Estimates, from a fitted model

For each compound: ML-estimated band gap [eV]; ML-estimated thermal conductivity [W m⁻¹ K⁻¹]; ML-estimated enthalpy of formation [eV per atom]; ML-estimated highest Γ-point phonon frequency [cm^-1]; ML-estimated average volume per atom [Å³/atom]
KScTe2 (I-42d), 1.7, 1.89, -1.42, 230, 32
AsCu0.1S4Ag2.85, 1.7, 0.370, -0.15, 390, 22
Sr2CaP3N7, 4.4, 3.74, -1.19, 1200, 13.1
Mn5.95Pb1.05BiO12, 1.1, 2.27, -1.83, 660, 11.1
PtSi3As3, 1.0, 6.7, -0.36, 460, 19.1
KAl0.16W1.84O6, 3.3, 2.24, -2.30, 1100, 14.3
PbMo0.99Te0.01O4, 3.6, 1.70, -1.80, 880, 15.0
VCl5, 1.9, 1.28, -1.08, 520, 26
Bi0.98Gd0.02FeO3, 2.3, 3.34, -1.50, 650, 12.8
Ba7Si9Sn4Pb3, 0.50, 6.8, -0.48, 350, 30
Na2CdSe2, 2.3, 1.44, -1.02, 210, 25
LaSeY0.8Bi0.2S2, 1.6, 0.88, -2.16, 310, 25
CuSbSeO, 1.0, 1.16, -0.71, 430, 16.9
Sn0.1Ca0.9Se, 3.0, 2.27, -2.08, 220, 26
K8Zn15.29Cu2.71Sb28, 0.55, 1.92, -0.27, 220, 29
Bi4Ge0.4Si2.6O12, 4.3, 2.46, -2.14, 980, 14.3
Nb2Rb4S11, 2.3, 1.04, -1.04, 510, 28
Cu1.7Ag0.3ZnSnSe4, 1.0, 2.14, -0.48, 240, 23
Na0.9Cs0.1YbSe2, 1.9, 1.56, -1.79, 190, 25
Bi3.6La0.4Ti3O12, 3.6, 1.11, -2.38, 830, 13.0
Ca2Ba2P2O, 1.4, 1.18, -1.82, 380, 26
SrBaSO (P63mc), 3.6, 2.05, -2.67, 420, 24
PrCsSe4, 1.7, 0.78, -1.37, 240, 32
BiS0.9BrO0.1, 1.9, 0.72, -0.62, 380, 26
Si3As2O11, 6.1, 9.0, -2.36, 1100, 12.5
Fe0.08Sb1.92O3, 2.6, 1.91, -1.45, 730, 16.4
Cd0.1Mg0.9Cu2SnSe4, 1.2, 2.30, -0.61, 300, 24
Cu2Cd0.9Hg0.1GeTeSe3 (Cm), 1.0, 1.26, -0.35, 270, 24
Ag0.95Li0.05GaTeSe, 1.5, 0.75, -0.42, 280, 27
Cr0.98Al1.02O3, 3.7, 8.2, -2.92, 750, 9.0
Cu0.256Ag0.064Bi2S3, 0.8, 0.71, -0.34, 300, 25
GdBi2S4F, 1.3, 0.83, -1.38, 320, 22